Crystal & Space group & Functional & F_vib(1000 K) [meV per atom] \\
\hline
Ba2NbN3 & C2/c & ML-DFT (r2SCAN) & -317 \\
Fe4NiGe2 & R-3m & ML-DFT (r2SCAN) & -348 \\
La2Mo2O7 & I4_1/a & ML-r2SCAN+U & -246 \\
FrCuI3 & C2/c & ML-r2SCAN+U+rVV10 & -626 \\
Rb2PO3F & Pnma & ML-DFT (r2SCAN) & -316 \\
Pd(NaF4)F & P4/n & ML-DFT (r2SCAN) & -285 \\
RaP2O6 & Cm & ML-DFT (r2SCAN) & -190 \\
SrCa6As4P3 & Pm & ML-r2SCAN+rVV10 & -380 \\
K3Tl3SnBr8 & P3_121 & ML-r2SCAN+rVV10 & -611 \\
AuSSe & C2/m & ML-r2SCAN+rVV10 & -424 \\
WSeS & P6_3mc & ML-r2SCAN+rVV10 & -308 \\
TiOBr & Pmmn & ML-r2SCAN+U+rVV10 & -305 \\